Rough figures, taken from calculations and perturbed at random.

For Ta migration by the interstitial mechanism in AlAs (F-43m, zinc-blende, charge +2, unpaired electrons: 3) (remark: If the spin changes on the way, to 1 unpaired electrons, the barrier in r2SCAN could be as low as 2.27 eV; If the spin changes on the way, to 1 unpaired electrons, the barrier in HSE06 could be as low as 2.34 eV), the approximate HSE06 migration barrier (in all three dimensions) is 2.9 eV.
Method: approximate r2SCAN; property: migration barrier (in all three dimensions); structure: diffusion of interstitial bromine in Ge1 Si1 (F-43m, no. 216, ordered zinc-blende, charge state +1) (remark: At the highest saddle the closed shell isn't the lowest electronic state); value: about 1.8 eV.
Using approximate r2SCAN, we find that the migration barrier (in all three dimensions) for diffusion of interstitial helium in BN (boron nitride) (F-43m, no. 216, zinc-blende, charge state 0) is about 2.39 eV.
The approximate r2SCAN functional places the migration barrier (in all three dimensions) for N migration by the interstitial mechanism in Ge (Fd-3m, diamond-cubic, charge -1) (remark: At the lowest form or the saddle a carrier is only weakly bound, and spreads over much of the supercell) at 0.68 eV.
If you need the migration barrier (along [0 0 1]) for diffusion of interstitial gallium in SiO2 (silica) (P3_221, no. 154, α-quartz, charge state +1), approximate r2SCAN gives 0.3 eV.
